Estimated by a model fitted to DFT

{"compound": "orthorhombic perovskite-structured LaGaO3(120)/La(001) interface", "method": "ML-estimated r²SCAN+rVV10", "remark": "this method failed a lab check: a work of adhesion's change between two substrates", "work of separation W_sep [J m-2]": 2.25}
{"compound": "cubic V3Sb(110) grown on tetragonal LaOF(100)", "method": "ML-estimated r²SCAN+rVV10", "remark": "this method failed a lab check: work of separation", "work of separation W_sep [J m-2]": 2.12}
{"compound": "ilmenite-structured MgTiO3(10−14)/Tl(0001) interface", "method": "ML-estimated r²SCAN+rVV10", "remark": "this method failed a lab check: a work of adhesion's change between two substrates", "work of separation W_sep [J m-2]": 0.51}
{"compound": "rock salt-structured KBr(110)/TiAl(101) interface", "method": "ML-estimated r²SCAN+rVV10", "remark": "this method failed a lab check: a work of adhesion's change between two substrates", "work of separation W_sep [J m-2]": 0.43}
{"compound": "Pnma Co2Si(001) on I41/a ZrGeO4(001)", "method": "ML-estimated r²SCAN+rVV10", "remark": "this method failed a lab check: work of separation", "work of separation W_sep [J m-2]": 1.14}
{"compound": "cubic LuPd(110) grown on cubic Ni(111)", "method": "ML-estimated r²SCAN+rVV10", "work of separation W_sep [J m-2]": 3.67}
{"compound": "Pm-3m NbO(100) on I4/mmm TiH2(112)", "method": "ML-estimated r²SCAN+rVV10", "work of separation W_sep [J m-2]": 3.62}
{"compound": "rhombohedral NaRhO2(0001) grown on orthorhombic BiGaO3(001)", "method": "ML-estimated r²SCAN+rVV10", "work of separation W_sep [J m-2]": 0.81}
{"compound": "P3221 SiO2(01-11) on Pnma BaBr2(100)", "method": "ML-estimated r²SCAN+rVV10", "work of separation W_sep [J m-2]": 1.02}
{"compound": "hexagonal MoC(10-10) grown on tetragonal MnPt(110)", "method": "ML-estimated r²SCAN+rVV10", "work of separation W_sep [J m-2]": 3.88}
{"compound": "orthorhombic ScGe2(010) grown on tetragonal CuMnAs(100)", "method": "ML-estimated r²SCAN+rVV10", "work of separation W_sep [J m-2]": 2.21}
{"compound": "tetragonal Gd2BiO2(103) grown on cubic Yb(110)", "method": "ML-estimated r²SCAN+rVV10", "work of separation W_sep [J m-2]": 1.26}
{"compound": "monoclinic Co2Al9(001) grown on cubic CuI(110)", "method": "ML-estimated r²SCAN+rVV10", "remark": "this method failed a lab check: work of separation", "work of separation W_sep [J m-2]": 1}
{"compound": "hexagonal Zr5Al3C(0001) grown on hexagonal YGa2(11-20)", "method": "ML-estimated r²SCAN+rVV10", "work of separation W_sep [J m-2]": 3.03}
{"compound": "hexagonal BeO(10-10) grown on orthorhombic Ag2GeO3(010)", "method": "ML-estimated r²SCAN+rVV10", "work of separation W_sep [J m-2]": 1.28}
{"compound": "cubic ZnTe(111)A grown on hexagonal BaAgSb(0001)", "method": "ML-estimated r²SCAN+rVV10", "work of separation W_sep [J m-2]": 0.35}